- amorphous niobium-nitrogen-hydrogen (33 at.% Nb, 27 at.% N and 40 at.% H, 2.031 g/cm3): ML-r2SCAN+rVV10 (remark: a learned potential made the glass) average nearest-neighbor bond length 1.976 Å
- amorphous ITZO (Zn:Sn:In = 42:40:18): ML-r2SCAN+rVV10 (remark: a learned potential made the glass) average nearest-neighbor bond length 2.061 Å
- amorphous Co59P24C17: ML-DFT (r2SCAN) (remark: a learned potential made the glass) average nearest-neighbor bond length 2.348 Å
- nickel-gallium-boron glass (66 at.% Ni, 10 at.% Ga and 24 at.% B): ML-DFT (r2SCAN) (remark: a learned potential made the glass) average nearest-neighbor bond length 2.378 Å